Machine-learning estimates, not calculations

| Crystal | Space group | System | Theory | Remark | Result |
|---|---|---|---|---|---|
| wurtzite BeO | - | H interstitial adjacent to the K_i defect | estimated HSE06 | shallow levels aren't counted | transition level above valence band (+2/0) 4.59 eV |
| rock-salt MgO | - | nearest-neighbour configuration of C at an interstitial site and the O monovacancy | estimated HSE06 | shallow levels aren't counted | ε(-1/-2) referenced to the valence band edge 5.84 eV |
| quartz-type GeO2 | - | 1NN complex of Nb at a site normally held by Ge with one C atom in place of a host O atom | surrogate HSE06 | - | neutral binding energy 1.77 eV |
| wurtzite ZnO | - | substitutional arsenic on the oxygen sublattice next to silicon replacing a zinc atom | ML-estimated HSE06 | - | stabilization energy of the pair in As_O(-1) + Si_Zn(+2) → As_O–Si_Zn(+1) 1.49 eV |
| wurtzite GaN | - | Sr in place of one Ga atom paired with a missing Ga atom | ML-estimated HSE06 | shallow levels aren't counted | transition level for -1/-2 relative to the VBM 2.25 eV |
| sapphire (Al2O3) | - | first-neighbour pair formed by the Y-on-Al substitution and Ni at a site normally held by Al | ML-HSE06 | - | binding energy for all-neutral constituents 0.23 eV |
| InGaZnO4 | P2/m | 1NN complex of a single F interstitial with the K interstitial, an ordered alloy | ML-estimated HSE06 | shallow levels aren't counted | transition level above valence band (+1/0) 0.57 eV |
| monoclinic HfO2 | - | vacant Hf site beside Lu substituting for Hf | ML-HSE06 | shallow levels aren't counted | CBM-referenced depth of ε(-1/-3) 3.51 eV |